A machine-learned model estimated all of the following values to approximate the stated functional; they are not calculations or measurements. Some random noise has been added.

Our estimated HSE06 hybrid DFT estimate of the binding energy for neutral defects (positive means attraction) for a pair made of N at the Si position and Ta at the Ge position in zincblende Si0.5Ge0.5 (ordered alloy phase) is 2.7 eV.
The estimated HSE06 hybrid DFT data give the E_bind (positive means attraction) for neutral defects for a pair made of Si substituting for In and F substituting for P in indium phosphide as about -0.01 eV.
The estimated HSE06 hybrid DFT number for the binding energy Eb (positive = bound) for neutral pair from neutral constituents of beryllium on a lattice site complexed with palladium on a lattice site in diamond cubic Si is 0.8 eV.
In the case of the Sb_Si substitutional defect at the interface of silicon(110) with an overlayer of Sc3RuC4 (remark: an idealized interface), the segregation energy (energy change on moving the dopant from inside the semiconductor to its most stable interface site) from estimated r2SCAN meta-GGA is about -1.2 eV.
With the estimated r2SCAN meta-GGA functional, the film-substrate work of separation (including relaxation, with the impurity remaining on the surface where it is more stable) for niobium(110)/lithium fluoride (110) with 7.5 atoms of C per square nanometre between film and substrate (remark: not checked against measurements) works out to 0.9 J/m^2.
Density functional theory with estimated r2SCAN meta-GGA puts the work of separation for ruthenium(0001) on palladium silicide (11-21) with B impurities at 1.9e14 cm⁻² where the two meet (remark: not checked against measurements) at 3.7 J/m^2.
In estimated r2SCAN meta-GGA, the relaxed interfacial work of separation associated with the copper(111)-on-zirconium carbide (001) interface carrying 6.0e14 H atoms per square centimetre (remark: not checked against measurements) is 1.44 J/m^2.
For the (V_Ge–Ca_Si) defect complex in zinc-blende Si0.5Ge0.5 (F-43m, ordered alloy), we find the estimated HSE06 hybrid DFT binding energy (positive if they attract) (between neutral defects) to be about 2.7 eV.
For the tungsten(110)/sodium fluoride (001) interface with 2.4e14 B atoms per square centimetre (remark: not checked against measurements), the estimated r2SCAN meta-GGA relaxed interfacial work of separation is 0.5 J/m^2.
The entry for a defect pair of interstitial H and interstitial Hf in Si-I records the estimated HSE06 hybrid DFT pair binding energy (neutral pair from neutral constituents, energy cost of separating the pair) as 1.4 eV.
The estimated HSE06 hybrid DFT complex binding energy for neutral pair from neutral constituents (isolated defects minus complex) for the W-O pair (W_{i}–O_{i}) in fluorite CeO2 is about 2.1 eV.
For reference, the estimated r2SCAN meta-GGA minimum segregation energy (interface minus semiconductor interior, at the most favourable site) for interstitial Cu at the silicon(111) face beneath a layer of Gd5Si3 (remark: an idealized interface) is -1.5 eV.
With the estimated r2SCAN meta-GGA functional, the dopant segregation energy (best interface site relative to the semiconductor interior, negative if the interface is preferred) for the Ti interstitial at the buried interface of Ru2Si-covered germanium(110) (remark: an idealized interface) works out to -3.63 eV.
